crystal; symmetry; theory; distance to the next conduction band [eV]
HGaAs2O7; P-1; ML-r2SCAN; 2.14
NaHgI3; P2/m; ML-r²SCAN+rVV10; 0.48
Na3LiTi2Te6; C2/m; ML-r2SCAN; 0.04
K2HgSnSe4; R-3m; ML-r²SCAN+rVV10; 1.76
SnBi2Se2S2; R-3m; ML-r²SCAN+rVV10; 0.82
Li2LaLuSi2C2O12; P21/c; ML-r2SCAN; 0.00
Rb2CaSn; Cmcm; ML-r2SCAN; 0.45
Ag2TiI6O18; R-3; ML-r2SCAN; 0.02